Machine-learning estimates, not calculations

| Crystal | Symmetry | Case | Theory | Remark | Result |
|---|---|---|---|---|---|
| monoclinic hafnium oxide | P2₁/c, no. 14 | complex of Cu at the Hf position and Lu at the Hf position | estimated DFT-HSE06 | shallow levels aren't counted | (2-/3-) charge transition level above the VBM 2.29 eV |
| 4H-silicon carbide | - | complex of F at the Si position and a Si-site vacancy | ML-DFT-HSE06 | - | binding energy (energy cost of separating the pair) for F_{Si}⁺ + V_{Si}⁰ → (F_{Si}–V_{Si})⁺ 1.97 eV |